These calculated values have been blurred a little, so none is exact.

Estimated E(d = 3.61 Å) − E(nearest pair) for q = -3 (lowest found) for a B_C-Mg_Si pair in 4H-carborundum (P6₃mc, #186) (remark: B_C–Mg_Si can rearrange into a lower defect) (approximate r2SCAN meta-GGA): about -1.05 eV.
Estimated activation barrier for migration along the (0 0 1) plane (upper bound) for Sc migration by the vacancy mechanism in Ga2O3 (C2/m, β-phase, on Ga's site, paired with a vacancy of Ga, charge -3) (remark: r2SCAN's barrier changed by -0.47 eV from the smaller supercell to the larger, so it may not be converged in the cell's size) (approximate r2SCAN meta-GGA): 3.30 eV.
For Zn_Ge at the GaAs/Ge(110) heterointerface (1.46 x 10^14 cm^-2), the solute segregation energy ΔE_seg referenced to a bulk-like site in Ge expected from approximate HSE06 hybrid DFT is -0.16 eV.
At the approximate HSE06 hybrid DFT level, the E_b (energy cost of separating the pair) for neutral pair from neutral constituents for a Si_La-v_O pair in hexagonal lanthanum sesquioxide (P3̄m1, #164) is about 0.1 eV.
The approximate r2SCAN meta-GGA number for the E_seg at the most stable site of copper containing dissolved nickel at 400 kelvin is about 0.11 eV.
Using approximate HSE06 hybrid DFT, we find that the (4+/2+) charge transition level above the VBM for S_O in bixbyite diindium trioxide (remark: the host may rearrange around S_O(+4); S_O(+4) may not be converged) is about 0.56 eV.
The short answer is that the approximate r²SCAN+rVV10 with HSE06 band edges conduction band offset of MoSeS with respect to In₂Se₃-oct for 1L-molybdenum sulfide selenide/1L-In2Se3-oct is 0.8 eV.
In this work, the metastable (+/0) charge transition level below the CBM for a Ge_Al-Ti_Al pair in α-aluminum(III) oxide (R3̄c, #167) at the approximate HSE06 hybrid DFT level is about 2.5 eV.
The table lists the approximate r2SCAN meta-GGA E_seg at the most stable site for Ir in Ag at 550 K as -0.19 eV.
The approximate r2SCAN meta-GGA data give the (-/3-) charge transition level above the VBM for a Li_Zn-v_In pair in indium gallium zinc oxide (P2/m, #10, chemically ordered alloy) (remark: the host may rearrange around Li_Zn–v_In(-1); Li_Zn–v_In can rearrange into a lower defect) as about 1.0 eV.
Method: approximate r²SCAN+rVV10 with HSE06 band edges; property: valence band offset of BiOI with respect to SnS₂; structure: 1L-tin disulfide/1L-bismuth oxyiodide (remark: this method failed a lab check: barrier for holes); value: 0.76 eV.
Based on approximate r2SCAN meta-GGA, the impurity segregation energy (interface minus bulk Al₀.₂₅Ga₀.₇₅N) for substitutional Sc on the Al or Ga site at the Al₀.₂₅Ga₀.₇₅N/GaN(0001) heterointerface (2.85 x 10^14 cm^-2) is estimated at 0.0 eV.
The table lists the approximate HSE06 hybrid DFT solute segregation energy ΔE_seg referenced to a bulk-like site in Ge for the Li interstitial at the interface between GaAs and the Ge(110) substrate (1.46 x 10^14 cm^-2) as about -0.04 eV.
Result for a Ge_Si-Ti_Si pair in beta-trisilicon tetranitride (remark: Ge_Si–Ti_Si(-3) has rearranged away from the named sites; some electrons of Ge_Si–Ti_Si(-3) may be the host's own), approximate PBE0 level, (-/3-) charge transition level above the VBM: 5.30 eV.
Method: approximate r²SCAN+rVV10; property: work of separation (WoS); structure: cubic lead sulfide (111) with a hexagonal molybdenum disulfide (0001) overlayer; value: about 0.3 J/m2.
For the zinc sulfide (110)–Pt₂Ga₃ interface (remark: this method failed its lab check), the hole injection barrier expected from approximate r²SCAN with HSE06 band edges is 1.38 eV.
